Estimated by a model fitted to DFT

## monoclinic Ga2O3, nearest-neighbour configuration of N occupying one O site and Cu at an interstitial site
ML-predicted HSE06 results
remark: shallow levels aren't counted
ε(+4/+3) above the valence band maximum: 0.59 eV

## alpha-Al2O3 [R-3c], Fe at an Al site beside B replacing an Al atom
estimated HSE06 results
remark: shallow levels aren't counted
-3/-4 charge-state transition energy above the VBM: 7.99 eV

## monoclinic HfO2, 1NN complex of a single Mg atom replacing Hf with O at an interstitial site
estimated HSE06 results
remark: shallow levels aren't counted
transition level above valence band (-2/-4): 3.04 eV

## wurtzite GaN, Cd_Ga-Y_Ga complex
ML-predicted HSE06 results
remark: shallow levels aren't counted
ε(0/-1) above the valence band maximum: 0.5 eV

## HfZrO4 [Pc], complex of the V_Zr defect and the Li_i defect at nearest-neighbour separation, an ordered alloy
ML-estimated HSE06 results
remark: shallow levels aren't counted
energy of the 0/-1 transition above the valence band top: 1.46 eV